Estimates, from a fitted model

Columns: ML-estimated longitudinal wave velocity [km/s]; ML-estimated thermal conductivity [W m⁻¹ K⁻¹]; ML-estimated polycrystalline bulk modulus [GPa]
Ge0.0237Mg2Sb0.01Si0.7663Sn0.2 = 6.8 3.64 52
Y6Er4S15 = 5.0 1.72 78
Cu4HoAl = 4.77 32.7 110
Ti0.65Zr0.35B2 = 10.6 98 241
Ir3N = 5.4 41.7 349
Zn0.74Fe0.18Mg0.064Ca0.016Al1.99O4 = 8.8 7.2 212
Ta0.05Mo0.95 = 6.1 121 263
Ti3C = 7.3 13.6 143
BaLi2O2 (space group Immm, orthorhombic) = 5.3 2.81 69
HfNiW = 4.64 14.4 210
Yb0.06Rh0.94 = 5.6 60 244
Na4MgTe3O12 = 5.6 2.60 90
CrGeCo3 = 5.8 7.4 190
TbGaBr6 = 2.38 0.68 14.3
SrMg(CO3)2 = 6.4 3.14 83
ZrSi2N4 (space group Cmcm, orthorhombic) = 8.7 9.3 172